Estimates, from a fitted model

Columns: ML-estimated Poisson's ratio; ML-estimated volume per atom [Å³]; ML-estimated formation enthalpy [eV/atom]; ML-estimated thermal expansion coefficient [10⁻⁶/K]
PdTi2Ta2C3 | 0.28, 12.09, -0.78, 8
MnFe | 0.24, 11.99, -0.03, 13
Ti0.95Co0.05B1.97 | 0.12, 8.54, -1.06, 7.2
In9V8Ti2N | 0.25, 17.13, -0.25, 12
Zr4ScCS4 | 0.26, 17.16, -1.75, 10
Mn2SiSe2O8 | 0.29, 12.97, -1.81, 12
S4C | 0.29, 22.0, 0.11, 31
CoCrLaBO6 | 0.32, 10.94, -2.62, 10
Ti2GeSi | 0.24, 15.54, -0.71, 10
SnNbZr2 (#223) | 0.35, 21.1, -0.45, 9
CoCl3 | 0.25, 21.5, -0.87, 24
Y2TiZnSb2 | 0.25, 23.3, -0.88, 12
O12Ni | 0.24, 14.11, -0.05, 29
Li2P7H27Ga9 | 0.25, 13.76, -0.14, 24
GeHo6O11 | 0.29, 13.65, -3.63, 8
BiP | 0.27, 25.9, -0.02, 12
SnAg2C | 0.36, 17.81, 0.43, 14
Ti2CSe | 0.20, 13.44, -1.21, 10
Zn5GdCs2 | 0.27, 29.0, -0.17, 26
NiB2 | 0.30, 7.75, -0.15, 9
TaTiMn | 0.31, 15.50, -0.14, 8
Fe0.9Mn0.1 (#225) | 0.28, 12.04, 0.00, 12
Pd3Hg2Se5 | 0.34, 21.7, -0.30, 11